Learned estimates of DFT results for materials that may not exist (not simulated directly)

At the ML-r2SCAN+rVV10 with HSE06 band edges level, Pm-3m MgAg(110) on P42/mnm GeO2(100) (remark: this method failed a lab check) shows an electron injection barrier of -0.07 eV.
At the ML-r2SCAN+rVV10 with HSE06 band edges level, cubic BeSe(110) covered by hexagonal WC(10-10) (remark: this method failed a lab check) shows an electron injection barrier of 1.44 eV.
At the ML-r2SCAN+rVV10 with HSE06 band edges level, Pm-3m LaSn3(100) on F-43m BN(110), fit 2 (remark: this method failed a lab check) shows an electron injection barrier of 2.25 eV.
At the ML-r2SCAN+rVV10 with HSE06 band edges level, monoclinic Ca3V2O8(11-2) covered by β-W(111) (remark: this method failed a lab check) shows an electron injection barrier of 0.74 eV.
At the ML-r2SCAN+rVV10 with HSE06 band edges level, Fm-3m Ag(110) on Cm B4C(010) (remark: this method failed a lab check) shows an electron injection barrier of 2.32 eV.
According to ML-r2SCAN+rVV10 with HSE06 band edges, P-3m1 Ti2O(0001) on Pn-3m SiC2N4(111) (remark: this method failed a lab check) has an electron injection barrier of 2.49 eV.
At the ML-r2SCAN+rVV10 with HSE06 band edges level, triclinic In4Sn3O12(001) covered by cubic YIr2(110) (remark: this method failed a lab check) shows an electron injection barrier of -0.50 eV.
According to ML-r2SCAN+rVV10 with HSE06 band edges, P-6m2 MoP(10-10) on P63mc GaN(11-20) (remark: this method failed a lab check) has an electron injection barrier of 0.65 eV.
At the ML-r2SCAN+rVV10 with HSE06 band edges level, pyrochlore La2Zr2O7(110) covered by bcc Mo(110) (remark: this method failed a lab check) shows an electron injection barrier of 1.74 eV.
According to ML-r2SCAN+rVV10 with HSE06 band edges, tetragonal Ca2ZnN2(001) covered by hexagonal LiPd(10-10) (remark: this method failed a lab check) has an electron injection barrier of 0.91 eV.
According to ML-r2SCAN+rVV10 with HSE06 band edges, monoclinic YTaO4(010) covered by face-centered cubic Ag(100) (remark: this method failed a lab check) has an electron injection barrier of 0.86 eV.
According to ML-r2SCAN+rVV10 with HSE06 band edges, I4/mmm Pt2Si(100) on R-3m AgInO2(01-12) (remark: this method failed a lab check) has an electron injection barrier of 0.17 eV.
According to ML-r2SCAN+rVV10 with HSE06 band edges, orthorhombic Sr3Sn2O7(001) covered by α-Ta(100) (remark: this method failed a lab check) has an electron injection barrier of 0.08 eV.
At the ML-r2SCAN+rVV10 with HSE06 band edges level, mullite-type Bi2Al4O9(010) covered by hexagonal Ta2GaC(0001) (remark: this method failed a lab check) shows an electron injection barrier of 1.18 eV.
At the ML-r2SCAN+rVV10 with HSE06 band edges level, rhombohedral Bi2Te3(0001) covered by fcc Au(100) (remark: this method failed a lab check) shows an electron injection barrier of -0.69 eV.
At the ML-r2SCAN+rVV10 with HSE06 band edges level, cubic BaSnO3(110) covered by C15 NdMg2(100) (remark: this method failed a lab check; 4f levels left out) shows an electron injection barrier of -0.79 eV.
According to ML-r2SCAN+rVV10 with HSE06 band edges, C2/m Ta2Te3(20-1) on P-3m1 CaMg2Bi2(0001) (remark: this method failed a lab check) has an electron injection barrier of 1.23 eV.
At the ML-r2SCAN+rVV10 with HSE06 band edges level, orthorhombic ScAlN2(100) [wurtzite (11-20)] covered by trigonal Sb2Te(0001) (remark: this method failed a lab check) shows an electron injection barrier of 2.51 eV.
At the ML-r2SCAN+rVV10 with HSE06 band edges level, layered LiNbO2(0001) covered by hexagonal Nb5N6(10-10) (remark: this method failed a lab check) shows an electron injection barrier of 1.37 eV.
According to ML-r2SCAN+rVV10 with HSE06 band edges, tetragonal Sr3Ti2O7(001) covered by fcc Pt(111) (remark: this method failed a lab check) has an electron injection barrier of 0.98 eV.
According to ML-r2SCAN+rVV10 with HSE06 band edges, spinel MgIn2S4(100) covered by hexagonal Nb5N6(10-10) (remark: this method failed a lab check) has an electron injection barrier of 0.32 eV.
According to ML-r2SCAN+rVV10 with HSE06 band edges, P6422 TaSi2(10-10) on Pbca PdS2(001) (remark: this method failed a lab check) has an electron injection barrier of 0.39 eV.
According to ML-r2SCAN+rVV10 with HSE06 band edges, orthorhombic InS(010) covered by cubic Mo3Ga(111), coincidence cell 2 (remark: this method failed a lab check) has an electron injection barrier of 0.83 eV.
According to ML-r2SCAN+rVV10 with HSE06 band edges, tetragonal AgIn5Se8(001) covered by cubic TbHg(100) (remark: this method failed a lab check; 4f levels left out) has an electron injection barrier of 0.58 eV.
According to ML-r2SCAN+rVV10 with HSE06 band edges, rhombohedral MgTiO3(0001) covered by cubic Sc3InN(100) (remark: this method failed a lab check) has an electron injection barrier of 0.53 eV.
At the ML-r2SCAN+rVV10 with HSE06 band edges level, rhombohedral Bi2Se3(0001) covered by face-centered cubic Ag(111) (remark: this method failed a lab check) shows an electron injection barrier of -0.97 eV.
According to ML-r2SCAN+rVV10 with HSE06 band edges, monoclinic ZrSe3(001) covered by hexagonal LiPd(10-11) (remark: this method failed a lab check) has an electron injection barrier of 0.13 eV.
At the ML-r2SCAN+rVV10 with HSE06 band edges level, P42/mnm IrO2(100) on I41/amd ThCl4(001) (remark: this method failed a lab check) shows an electron injection barrier of 2.52 eV.
At the ML-r2SCAN+rVV10 with HSE06 band edges level, Pm-3m RuAl(110) on I4/mmm Tb2O2Te(103) (remark: this method failed a lab check; 4f levels left out) shows an electron injection barrier of 0.67 eV.
According to ML-r2SCAN+rVV10 with HSE06 band edges, cubic CsBr(110) covered by cubic NiAl(110) (remark: this method failed a lab check) has an electron injection barrier of 2.91 eV.
According to ML-r2SCAN+rVV10 with HSE06 band edges, orthorhombic SrCO3(001) covered by fcc Pt(111), coincidence cell 2 (remark: this method failed a lab check) has an electron injection barrier of 4.30 eV.
According to ML-r2SCAN+rVV10 with HSE06 band edges, trigonal CaCd2P2(10-11) covered by hexagonal Zr3Al3C5(0001) (remark: this method failed a lab check) has an electron injection barrier of 0.44 eV.